Surrogate-model predictions (not simulated directly):

[ML-r2SCAN, quasi-harmonic to first order] Na₃MgAg₆F₁₁ (space group P2₁/m, monoclinic): mean linear thermal expansion coefficient at 300 K from r2SCAN = 24.9 ppm/°C
[ML-r2SCAN] YZr₂Si₂ (space group Cmmm, orthorhombic): direction-averaged coefficient of linear thermal expansion (CLTE) at 300 K = 7.7 ppm/°C
[ML-r2SCAN, quasi-harmonic to first order] Na4Li2Ag23B (space group Pm): mean linear thermal expansion coefficient at 300 K from r2SCAN = 22.7 ppm/°C
[ML-r2SCAN, quasi-harmonic to first order] Y3Mg2Ti4VC4N5 (space group R3m): mean linear thermal expansion coefficient at 300 K from r2SCAN = 8.6 ppm/°C
[ML-r2SCAN+rVV10] CaMgSi₂As₄ (space group I4̄, tetragonal): direction-averaged coefficient of linear thermal expansion (CLTE) at 300 K = 6.6 ppm/°C
[ML-r2SCAN] corundum-type Mg₄Nb₂O₉: direction-averaged coefficient of linear thermal expansion (CLTE) at 300 K = 8.5 ppm/°C
[ML-r2SCAN] Li₂HgPbSe₄ (space group I4̄2m, tetragonal): direction-averaged coefficient of linear thermal expansion (CLTE) at 300 K = 10.6 ppm/°C
[ML-r2SCAN, quasi-harmonic to first order] Zn2SiO4 (space group R-3): mean linear thermal expansion coefficient at 300 K from r2SCAN = 0.5 ppm/°C
[ML-r2SCAN] Al₅C₃N (space group P6₃mc, hexagonal): direction-averaged coefficient of linear thermal expansion (CLTE) at 300 K = 5.3 ppm/°C
[ML-r2SCAN, quasi-harmonic to first order] Zr₃₁MoN₃₂ (space group Pm3̄m, cubic): mean linear thermal expansion coefficient at 300 K from r2SCAN = 7.1 ppm/°C
[ML-r2SCAN] TlGaSi3O8 (space group P-1): direction-averaged coefficient of linear thermal expansion (CLTE) at 300 K = 7.2 ppm/°C
[ML-r2SCAN] Cu₃CsSe₄ (space group I4̄2m, tetragonal): direction-averaged coefficient of linear thermal expansion (CLTE) at 300 K = 16.4 ppm/°C